Rough figures, taken from calculations and perturbed at random

SiC, substitutional O on the C sublattice diffusing with a C vacancy carrying total charge 0, 4H by approximate r2SCAN => kinetic barrier to long-range diffusion (within the (0 0 1) plane) 2.81 eV
BN (space group F-43m), Ag migration by the interstitial mechanism, zinc-blende, charge 0, unpaired electrons: 1 by approximate r2SCAN => migration barrier (in all three dimensions) 3.11 eV
GeO2 (space group P3121), Cl_i(+1), α-quartz by approximate HSE06 => activation energy for migration (along [0 0 1]) 0.95 eV
zinc-blende CdTe, vacancy-mediated Cl_Te (V_Te partner) with charge +1 by approximate r2SCAN (remark: The lowest form's or the saddle's largest moves, in the smaller cell and then in HSE06, add up to over 0.8 Å, so HSE06's value is less sure) => migration barrier (in all three dimensions) 1.57 eV
Si (space group Fd-3m), migration of interstitial Sn, diamond-cubic, charge +2 by approximate HSE06 => migration enthalpy (in all three dimensions) 1.06 eV
TiC, Ni_Ti–V_Ti complex, rock-salt by approximate r2SCAN (remark: The search reached its limit of time before it had tried every likely hop, so a lower path is likelier than usual; The C atoms round a vacancy of Ti can bond to each other in many ways, of which a search meets only some) => hopping barrier for long-range diffusion (in all three dimensions) 5.69 eV
La2O3 (space group P-3m1), Al on La moving with a neighbouring V_La in the -3 charge state, hexagonal by approximate r2SCAN (remark: The lowest form's or the saddle's largest moves, in the smaller cell and then in HSE06, add up to over 0.8 Å, so HSE06's value is less sure) => migration barrier (within the (0 0 1) plane) 1.72 eV
In2O3 (space group Ia-3), vacancy-mediated Ga diffusion, bixbyite, on In's site, paired with a vacancy of In, charge -3 by approximate HSE06 => diffusion barrier (in all three dimensions) 1.87 eV
Si3N4 (space group P63/m), Be(i), q = +2, β-phase by approximate r2SCAN => migration energy (along [0 0 1]) 0.18 eV
HfO2 (space group P21/c), migration of interstitial H, monoclinic, charge -1 by approximate r2SCAN (remark: The r2SCAN search in the smaller supercell gave a path whose top lies 0.5 eV above this path's highest saddle in that same cell) => migration barrier (within the (1 0 0) plane) 1.59 eV
Y2O3 (space group Ia-3), N_O with a neighbouring V_O in the -1 charge state, bixbyite by approximate HSE06 (remark: At the highest saddle the closed shell isn't the lowest electronic state) => energy barrier for diffusion (excluding formation) (in all three dimensions) 3.07 eV
InGaAs2 (space group P-4m2), migration of interstitial Ru, ordered zinc-blende, charge +1, unpaired electrons: 1 by approximate r2SCAN (remark: The search reached its limit of time before it had tried every likely hop, so a lower path is likelier than usual) => activation energy for migration (within the (0 0 1) plane) 0.91 eV
bcc Mo, Ti_Mo bound to a nearest-neighbour Mo vacancy by approximate r2SCAN => rate-limiting migration barrier (in all three dimensions) 0.87 eV
SnO2 (space group P42/mnm), +1 state of diffusing Ag interstitials, rutile by approximate r2SCAN => migration enthalpy (along [0 0 1]) 0.2 eV
rock-salt MgO, Al_Mg bound to a nearest-neighbour Mg vacancy, q = -1 by approximate r2SCAN => migration energy (in all three dimensions) 2.17 eV
GaN, diffusing H interstitials carrying total charge +1, wurtzite by approximate HSE06 => hopping barrier for long-range diffusion (within the (0 0 1) plane) 1.3 eV
HfZrO4 (space group Pc), Mn_int in the 0 charge state, ordered ferroelectric, unpaired electrons: 1 by approximate HSE06 (remark: If the spin changes on the way, to 3 unpaired electrons, the barrier in r2SCAN could be as low as 1.76 eV; If the spin changes on the way, to 3 unpaired electrons, the barrier in HSE06 could be as low as 1.50 eV) => kinetic barrier to long-range diffusion (along [1 0 0]) 2.37 eV
zinc-blende BAs, -1 state of interstitial N by approximate r2SCAN => migration barrier (in all three dimensions) 1.8 eV